{"compound": "Cu4Sb3Te", "space_group": "P-6m2", "method": "ML-DFT (r2SCAN)", "rms Fermi velocity [×10⁵ m/s]": 8.7}
{"compound": "AsFeRhGe2", "space_group": "#119", "method": "ML-DFT (r2SCAN)", "rms Fermi velocity [×10⁵ m/s]": 2.84}
{"compound": "ordered Sr0.25Ca0.75In9Ni2", "space_group": "#29", "method": "ML-DFT (r2SCAN)", "rms Fermi velocity [×10⁵ m/s]": 5.50}
{"compound": "Sc6Al3Zn3Co2Ir6W4", "space_group": "#215", "method": "ML-DFT (r2SCAN)", "rms Fermi velocity [×10⁵ m/s]": 2.83}
{"compound": "Sr4Mg10In5Ag5", "space_group": "#12", "method": "ML-DFT (r2SCAN)", "rms Fermi velocity [×10⁵ m/s]": 5.37}
{"compound": "Al2Co3Ag2Pd3Au6", "space_group": "#139", "method": "ML-DFT (r2SCAN)", "rms Fermi velocity [×10⁵ m/s]": 6.44}
{"compound": "Zn4AgCu5", "space_group": "#123", "method": "ML-DFT (r2SCAN)", "rms Fermi velocity [×10⁵ m/s]": 12.2}
{"compound": "Pt2Mg", "space_group": "#51", "method": "ML-DFT (r2SCAN)", "rms Fermi velocity [×10⁵ m/s]": 4.79}
{"compound": "La3Pd8Au", "space_group": "#160", "method": "ML-DFT (r2SCAN)", "rms Fermi velocity [×10⁵ m/s]": 3.22}
{"compound": "Sr2PtBiN", "space_group": "#123", "method": "ML-r2SCAN+rVV10", "rms Fermi velocity [×10⁵ m/s]": 8.6}
{"compound": "Ga2FeCu6Pt9Rh2", "space_group": "#8", "method": "ML-DFT (r2SCAN)", "rms Fermi velocity [×10⁵ m/s]": 3.85}
{"compound": "SbAg6In4", "space_group": "#174", "method": "ML-DFT (r2SCAN)", "rms Fermi velocity [×10⁵ m/s]": 8.1}